Estimated by a model fitted to DFT

R-3m NaTmS2(10-14) on Fd-3m Ge(110) was studied in ML-predicted r2SCAN+rVV10, where its separation work equals 0.68 J m-2.
CoAl(110) on MgWO4(010) (wolframite structure) was studied in ML-predicted r2SCAN+rVV10 (remark: this method failed a lab check: a work of adhesion's change between two substrates), where its ideal work of separation (W_sep) equals 0.83 J m-2.
Within ML-predicted r2SCAN+rVV10, a film of cubic Nb3Ge(110) on cubic PbS(111) (remark: this method failed a lab check: work of separation) is found to have a separation work of 2.71 J m-2.
a film of cubic Ir(111) on cubic Pd3Sn(111) was studied in ML-predicted r2SCAN+rVV10, where its separation work equals 3.66 J m-2.
Within ML-predicted r2SCAN+rVV10, Pm-3m Ti3AlN(110) on P42/n Nb3Si(110) is found to have a separation work of 4.33 J m-2.
a film of tetragonal Ag2BaGeS4(110) on monoclinic Te2O5(100) was studied in ML-predicted r2SCAN+rVV10, where its separation work equals 1.08 J m-2.
a film of cubic ZnTe(110) on tetragonal Cu2ZnSiTe4(110) was studied in ML-predicted r2SCAN+rVV10, where its separation work equals 0.58 J m-2.
Within ML-predicted r2SCAN+rVV10, a film of cubic TiC(100) on cubic Sc3InN(110) is found to have a separation work of 1.96 J m-2.
a film of cubic Al(111) on tetragonal CdSnP2(110) was studied in ML-predicted r2SCAN+rVV10 (remark: this method failed a lab check: work of separation), where its separation work equals 1.08 J m-2.
Within ML-predicted r2SCAN+rVV10, a film of cubic Ti3AlN(110) on cubic TbHg(110) is found to have a separation work of 3.05 J m-2.
a film of hexagonal Ho(10-10) on tetragonal SrGa4(103) was studied in ML-predicted r2SCAN+rVV10, where its separation work equals 2.38 J m-2.
Within ML-predicted r2SCAN+rVV10, Fm-3m Rh(100) on P63/mmc Lu(0001) is found to have a separation work of 5.25 J m-2.
a film of tetragonal CoPt(100) on cubic TbHg(110) was studied in ML-predicted r2SCAN+rVV10, where its separation work equals 3.95 J m-2.
Within ML-predicted r2SCAN+rVV10, P2/c ScNbO4(010) on P41212 SiO2(001) is found to have a separation work of 2.81 J m-2.
a film of tetragonal YSi2(001) on cubic ScRh3(111) was studied in ML-predicted r2SCAN+rVV10, where its separation work equals 3.86 J m-2.
a film of cubic Cu(100) on tetragonal Zr2Ni(110) was studied in ML-predicted r2SCAN+rVV10, where its separation work equals 3.41 J m-2.